Estimates, from a fitted model

# ML-estimated a-axis lattice constant [Å]; ML-estimated bulk modulus [GPa]; ML-estimated thermal conductivity [W/(m K)]; ML-estimated ΔH_f [eV/atom]; ML-estimated average atomic volume [Å³]
FePGd₂ [I4/mmm] = 4.40 64 4.77 -0.9 21.7
rhombohedral Cu$_{0.7}$Sb$_{0.3}$RhO$_2$ [R-3m] = 4.64 160 4.31 -0.9 11.94
Li2TiCrP3O12 [P213] = 9.5 80 2.63 -2.7 11.58
cubic CuSiNi$_2$ [Fm-3m] = 5.49 190 59 -0.37 10.92
rhombohedral NbGdC$_2$ [R-3m] = 4.16 180 18.1 -0.62 13.60
cubic Cr$_4$RhLiO$_8$ [F-43m] = 8.1 180 5.6 -2.1 10.16
tetragonal Zn$_{0.3}$Ca$_{0.7}$O [P4/nmm] = 3.68 110 4.17 -2.8 12.84
cubic Ba$_{0.88}$Sr$_{0.12}$LiF$_3$ [Pm-3m] = 4.07 73 2.59 -3.8 12.90
cubic double perovskite OsDyBa$_2$O$_6$ = 8.5 150 3.17 -2.8 14.60
tetragonal Cu$_{0.8}$Re$_{0.2}$S$_2$ [P4$_2$/mnm] = 7.0 57 2.81 -0.29 18.25
FeH9C3 [P42/n] = 8.4 17 3.53 -0.05 8.00
cubic Ga$_2$Cd$_3$Si$_3$O$_{12}$ [Ia-3d] = 11.8 160 3.56 -2.4 10.66
rhombohedral Sm$_{0.3}$Pb$_{0.7}$MnO$_3$ [R-3c] = 6.25 140 1.80 -2.0 11.82
cubic Eu$_{0.05}$Yb$_{1.65}$Ni$_{21}$B$_6$ [Fm-3m] = 10.7 210 16.4 -0.30 10.32
tetragonal Rh$_2$CoGa [I4/mmm] = 3.82 220 37.3 -0.38 13.19
cubic Cr$_2$FeS$_{3.95}$Cl$_{0.05}$ [Fd-3m] = 10.1 90 2.64 -0.74 17.87
hexagonal InK$_3$Cs$_6$As$_4$ [P6$_3$/mmc] = 9.7 16 0.439 -0.56 39.7
tetragonal Li$_{1.2}$Na$_{0.8}$Eu$_{1.86}$Nb$_3$O$_{10}$ [I4/mmm] = 4.10 130 1.85 -3.0 12.63
CaCo1.29Ni0.58As1.96Sb0.04 [I4/mmm] = 4.03 68 13.6 -0.66 16.70
tetragonal BaCo$_{0.14}$Ni$_{1.86}$As$_2$ [I4/mmm] = 4.15 66 12.4 -0.71 19.92
cubic NiGaVMn [F-43m] = 5.83 150 11.6 -0.31 12.66
cubic Pd$_{0.2}$Pt$_{0.8}$ [Fm-3m] = 4.26 270 60 0.00 14.94
Bi1.75Sb0.25Te2.7Se0.3 [R-3m] = 4.32 39 0.92 -0.17 32.9
Pb0.85Cd0.15I2 [P63mc] = 6.14 16 0.352 -0.60 40.2
cubic ZnS$_{0.93}$Se$_{0.07}$ [F-43m] = 5.58 76 9.7 -1.0 19.95
rhombohedral ZnScLuO$_4$ [R-3m] = 3.63 160 5.9 -3.3 12.69
cubic Rh$_4$PrP$_{12}$ [Im-3] = 8.6 170 6.9 -0.72 15.64
tetragonal Sr$_2$CoO$_2$Cu$_{1.98}$S$_{1.95}$Se$_{0.05}$ [I4/mmm] = 3.96 76 1.98 -1.6 15.74
tetragonal In$_2$Pt$_2$Sr [P4/mmm] = 4.75 90 35.5 -0.71 22.5
Cs3Bi2Br2.87I6.13 [P-3m1] = 7.9 12 0.207 -1.1 44.2
CsGa(MoO4)2 [P-3m1] = 5.71 27 2.26 -2.1 18.23
cubic Cu$_{0.9}$Nb$_{0.1}$ [Fm-3m] = 7.3 140 43.6 0.02 12.44